Machine-learning estimates, not calculations

B1 LaBi (100) on an A15 W (100) substrate | ML-r²SCAN+rVV10 | work per unit area to separate the interface into two free surfaces 2.4 J/m2
hexagonal Tc (10-10) on a body-centered cubic W (111) substrate | ML-r²SCAN+rVV10 | work per unit area to separate the interface into two free surfaces 5.3 J/m2
TiSi2 (021) [Cmcm] on a cubic KBr (110) substrate | ML-r²SCAN+rVV10 (remark: this method failed a lab check: work of separation) | work per unit area to separate the interface into two free surfaces 0.3 J/m2
Au(001) on Si-ended Mo3Si(110) (A15 structure) | ML-r²SCAN+rVV10 (remark: this method has passed no lab check, and failed one on pairs that react) | reversible work per unit area to separate the interface into two free surfaces 2.6 J/m2
Pm-3m Cu3Au(100) on R-3m Bi2GeTe4(0001) | ML-r²SCAN+rVV10 (remark: this method failed a lab check: work of separation) | work per unit area to separate the interface into two free surfaces 1.2 J/m2
cubic Mo3Ge (111) on a hexagonal CaIn2P2 (0001) substrate | ML-r²SCAN+rVV10 (remark: this method failed a lab check: work of separation) | work per unit area to separate the interface into two free surfaces 3.1 J/m2
Nb (110) bonded to ScPO4 (100) | ML-r²SCAN+rVV10 (remark: this method failed a lab check: a work of adhesion's change between two substrates) | reversible work per unit area to separate the interface into two free surfaces 1.2 J/m2
hexagonal Zr5Al3C (0001) on a hexagonal Re (0001) substrate | ML-r²SCAN+rVV10 | work per unit area to separate the interface into two free surfaces 4.4 J/m2
tetragonal Fe2B (101) on a body-centered cubic Ta (100) substrate | ML-r²SCAN+rVV10 | work per unit area to separate the interface into two free surfaces 4.9 J/m2
cubic Laves phase MgCu2 (100) on a cubic YSb (100) substrate | ML-r²SCAN+rVV10 | work per unit area to separate the interface into two free surfaces 1.5 J/m2
cubic V3Sb (100) on an orthorhombic BaCl2 (100) substrate | ML-r²SCAN+rVV10 (remark: this method failed a lab check: work of separation) | work per unit area to separate the interface into two free surfaces 0.9 J/m2
L12-ordered CuAu3 (100) on a B1 HoS (100) substrate | ML-r²SCAN+rVV10 | work per unit area to separate the interface into two free surfaces 2 J/m2
I4/mcm Ni2B(211) on P63/mmc Os(0001) | ML-r²SCAN+rVV10 | work per unit area to separate the interface into two free surfaces 5.2 J/m2
Cd (0001) bonded to InTaO4 (010) | ML-r²SCAN+rVV10 (remark: this method failed a lab check: a work of adhesion's change between two substrates) | reversible work per unit area to separate the interface into two free surfaces 0.7 J/m2
tetragonal Fe2B (001) on a cubic Cu3Au (100) substrate | ML-r²SCAN+rVV10 | work per unit area to separate the interface into two free surfaces 4.4 J/m2
Fm-3m ScSb(100) on R-3m Ge4As2Te7(0001) | ML-r²SCAN+rVV10 (remark: this method failed a lab check: work of separation) | work per unit area to separate the interface into two free surfaces 0.4 J/m2
R32 Ni3Se2(10-11) on Pm-3m YPt3(100) | ML-r²SCAN+rVV10 | work per unit area to separate the interface into two free surfaces 2.3 J/m2
monoclinic MoO2 (10-1) on a hexagonal Pt2B (0001) substrate | ML-r²SCAN+rVV10 | work per unit area to separate the interface into two free surfaces 1.6 J/m2
cubic ScPt (110) on a cubic MgAg (111) substrate | ML-r²SCAN+rVV10 | work per unit area to separate the interface into two free surfaces 1.9 J/m2
body-centered cubic K (110) on an orthorhombic TcP3 (100) substrate | ML-r²SCAN+rVV10 (remark: this method failed a lab check: work of separation) | work per unit area to separate the interface into two free surfaces 1.1 J/m2
cubic TiW (111) [bcc (111)] on a cubic GaAs (110) substrate | ML-r²SCAN+rVV10 (remark: this method failed a lab check: work of separation) | work per unit area to separate the interface into two free surfaces 2.9 J/m2
trigonal Co2AlSi2 (0001) on a cubic AlAs (111)A substrate | ML-r²SCAN+rVV10 (remark: this method failed a lab check: work of separation) | work per unit area to separate the interface into two free surfaces 1.7 J/m2
tetragonal Cu2HgSiTe4 (110) on a cubic TiCoSb (110) substrate | ML-r²SCAN+rVV10 | work per unit area to separate the interface into two free surfaces 1.5 J/m2
Zr (0001) bonded to baddeleyite-type ZrO2 (−111) | ML-r²SCAN+rVV10 (remark: this method failed a lab check: a work of adhesion's change between two substrates) | reversible work per unit area to separate the interface into two free surfaces 2.4 J/m2
cubic HfW2 (111) on a cubic AcH2 (111) substrate | ML-r²SCAN+rVV10 | work per unit area to separate the interface into two free surfaces 2.5 J/m2
cubic Nb3Sn (110) on a rhombohedral RbSmO2 (10-14) substrate | ML-r²SCAN+rVV10 (remark: this method failed a lab check: work of separation) | work per unit area to separate the interface into two free surfaces 1.5 J/m2
Na (110) bonded to LiF (110) | ML-r²SCAN+rVV10 (remark: this method failed a lab check: a work of adhesion's change between two substrates) | reversible work per unit area to separate the interface into two free surfaces 0.4 J/m2
rhombohedral LiCoO2 (10-14) on an orthorhombic Sc2Se3 (001) substrate | ML-r²SCAN+rVV10 | work per unit area to separate the interface into two free surfaces 0.8 J/m2
Fm-3m Li2Te(111) on R-3m Sr3P2O8(0001) | ML-r²SCAN+rVV10 | work per unit area to separate the interface into two free surfaces 0.7 J/m2
cubic LaH2 (111) on a tetragonal Bi2O2Te (101) substrate | ML-r²SCAN+rVV10 (remark: this method failed a lab check: work of separation) | work per unit area to separate the interface into two free surfaces 1.5 J/m2
Pm-3m LaPb3(110) on P4/nmm BaZrN2(001) | ML-r²SCAN+rVV10 (remark: this method failed a lab check: work of separation) | work per unit area to separate the interface into two free surfaces 0.8 J/m2
P4/mmm FeNi(001) on P63/mmc Er(10-11) | ML-r²SCAN+rVV10 | work per unit area to separate the interface into two free surfaces 3.5 J/m2